We used a machine-learned model to estimate what the named method would give for every value below; these are not calculations or measurements. Some random noise has been added.

In the case of the beryllium-on-Si substitution at the TiCr2/Si(111) interface (remark: an idealized interface), the interfacial dopant segregation energy from ML-estimated DFT-r2SCAN is -1.89 eV.
According to ML-estimated DFT-r2SCAN, the interface segregation energy for a single manganese interstitial at the Si(110) face beneath a layer of Y (remark: an idealized interface) equals -2.5 eV.
Result for a substitutional germanium atom at the interface that Si(110) forms with Cd (remark: an idealized interface), ML-estimated DFT-r2SCAN level, segregation energy: about -0.1 eV.
Within ML-estimated DFT-r2SCAN, the best-site segregation energy (interface minus semiconductor interior) for interstitial aluminum located at the SiGe(001)/LaGe (relaxed from COD 7222537) boundary (remark: an idealized interface) comes to about -3.0 eV.
Note that the ML-estimated DFT-r2SCAN interfacial segregation energy (energy at the preferred interface site, taking the semiconductor interior as zero) for Rh on Ge(001) with one hafnium atom in an interstitial position at the interface (remark: an idealized interface) is -3.94 eV.
